# Learned estimates of DFT results (not simulated directly)

- CaCdN24C4 (space group Imm2, No. 44): ML-DFT (r2SCAN) energy of formation 0.2 eV per atom
- La4RhSn (space group F-43m, No. 216): ML-DFT (r2SCAN) energy of formation -0.6 eV per atom
- Ce2SbCu2 (space group P4/mbm, No. 127): ML-DFT (r2SCAN) energy of formation -0.6 eV per atom
- Ca2Ni2SeSI2O12 (space group P2_1/c, No. 14): ML-DFT (r2SCAN) energy of formation -1.5 eV per atom
- Li2La5Ge3Bi6P6 (space group F-43m, No. 216): ML-r2SCAN+rVV10 energy of formation -0.8 eV per atom
- Sr3GeSeS3 (space group Cm): ML-DFT (r2SCAN) energy of formation -1.9 eV per atom
- WSi2N4 (space group R3m, No. 160): ML-DFT (r2SCAN) energy of formation -1.1 eV per atom
- ZrTi2ScP4 (space group Cmmm, No. 65): ML-DFT (r2SCAN) energy of formation -1.4 eV per atom